| crystal | space group | theory | hole mass [m_e] |
|---|---|---|---|
| Ba20Tm11IrO48 | Pm, monoclinic | ML-r²SCAN | 9 |
| NiPtO6 | P1, triclinic | ML-r2SCAN+rVV10 | 6 |
| GeSb2Se6 | Cm | ML-r2SCAN+rVV10 | 0.7 |
| LiMgInF4 | C2/c, monoclinic | ML-r²SCAN | 1.4 |
| Mn5H7ClN2NiO4 | P3m1, trigonal | ML-r2SCAN+rVV10 | 6 |
| Rb2Ge2Se5 | P-43m, cubic | ML-r2SCAN+rVV10 | 2.9 |
| K7CaLu2B15O30 | R32, rhombohedral | ML-r²SCAN | 4 |
| Sr2(TiN2)Br2 | C2/m, monoclinic | ML-r2SCAN+rVV10 | 1.4 |
| BaPtF6 | P-1, triclinic | ML-r²SCAN | 8 |
| YSiHBrF3 | Pm, monoclinic | ML-r²SCAN | 1.2 |
| Ra2HoBiO6 | Fm-3m | ML-r2SCAN+U | 2.4 |
| CsAuIn2S4 | P-3m1, trigonal | ML-r2SCAN+rVV10 | 1.1 |
| Cs4Sr2Cd14Sn3Se24 | P1 | ML-r2SCAN+rVV10 | 2.1 |
| KAgZnSe2 | Cmme | ML-r2SCAN+rVV10 | 0.6 |
| Fr2Rb4Sr3Te6 | Ibam, orthorhombic | ML-r2SCAN+rVV10 | 3.2 |
| Tl2ZnMgCl6 | P1, triclinic | ML-r2SCAN+rVV10 | 1.9 |
| Cu3Al2CrO6 | P42/mmc | ML-r2SCAN+U | 3 |
| C5H3NOS | P21/m | ML-r²SCAN | 4 |
| Cr8PaSn7GeAs7O48 | Cmm2, orthorhombic | ML-r2SCAN+rVV10 | 7 |
| MnCu2GePtSe6 | Pnma, orthorhombic | ML-r²SCAN | 1.3 |
| SnTeS | P21/c, monoclinic | ML-r2SCAN+rVV10 | 1.0 |
| RbCd(SCN)3 | P21/c, monoclinic | ML-r²SCAN | 6 |
| Cd2ScPaO6 | R3 | ML-r²SCAN | 2.5 |
| NiPdTeO6 | P42nm | ML-r2SCAN+U | 6 |
| Na2Pd(SeO4)2 | P-1, triclinic | ML-r²SCAN | 10 |
| AgNi2N4F5 | I4/mmm, tetragonal | ML-r2SCAN+rVV10 | 7 |
| MgMnAl3Ga3N8 | I-42m, tetragonal | ML-r²SCAN | 2.3 |
| Rb2SeS4 | C2/m | ML-r2SCAN+rVV10 | 1.2 |
| LuFeSeO6 | P-31c, trigonal | ML-r2SCAN+U | 8 |
| CrSn3W3O15 | R-3, rhombohedral | ML-r2SCAN+U | 4 |
| NaSi | P42/nmc, tetragonal | ML-r2SCAN+rVV10 | 0.8 |
| HfSn2F8 | C2/m, monoclinic | ML-r2SCAN+rVV10 | 2.2 |